Learned estimates of DFT results (not calculations).

ML-r2SCAN run on SnGe9Si6 (F-43m), (111) surface finished: surface energy σ = 1.3 J m⁻²
ML-r²SCAN+D4 run on Al8Se (I4/mmm, no. 139), (112) surface plane finished: surface energy σ = 0.7 J m⁻²